Properties predicted by machine learning for possibly hypothetical materials.

Compound & Space group & Case & Theory & Remark & Result \\
\hline
cubic HgMg$_{3}$S$_{4}$ & P-43m, #215 & mercury on the magnesium site, under the most favorable growth conditions for the defect & ML-r2SCAN+rVV10 with HSE06 band edges & further charges may be stable & defect formation enthalpy with the Fermi energy at midgap 0.07 eV \\
monoclinic PdP$_{2}$ & C2/c, #15 & phosphorus-site antimony, under the most favorable growth conditions for the defect & ML-r2SCAN with HSE06 band edges & further charges may be stable & defect formation enthalpy with the Fermi energy at midgap 0.50 eV \\
Mg2GeSiN4 & Pmn21 & interstitial H & an ML model of the study of a defect (r2SCAN, against HSE06's band edges) & further charges may be stable & energy of formation of the defect with the Fermi energy at the gap centre, in the growth limit that favours it 1.33 eV \\
monoclinic HgCd$_{2}$S$_{3}$ & Cc, #9 & vacancy on the cadmium sublattice, under the most favorable growth conditions for the defect & ML-r2SCAN+rVV10 with HSE06 band edges & further charges may be stable & defect formation enthalpy with the Fermi energy at midgap 1.98 eV \\
triclinic BiTaO$_{4}$ & - & interstitial ruthenium atom & an ML model of the study of a defect (r2SCAN, against HSE06's band edges) & further charges may be stable & energy of formation of the defect with the Fermi energy at the gap centre, in the growth limit that favours it 2.54 eV \\
Ag2LaGaTe4 & I-4 & Ag on La's site, in the growth that favours it most & ML-r2SCAN+rVV10 with HSE06 band edges & further charges may be stable & defect formation enthalpy with the Fermi energy at midgap 0.52 eV \\
MgSnAsP & I212121 & Sb on Sn's site & an ML model of the study of a defect (r2SCAN+rVV10, against HSE06's band edges) & further charges may be stable & energy of formation of the defect with the Fermi energy at the gap centre, in the growth limit that favours it 1.01 eV \\
monoclinic LaBa$_{2}$NbN$_{4}$ & C2/m, #12 & vacancy on the lanthanum sublattice, under the most favorable growth conditions for the defect & ML-r2SCAN with HSE06 band edges & further charges may be stable & defect formation enthalpy with the Fermi energy at midgap 4.19 eV \\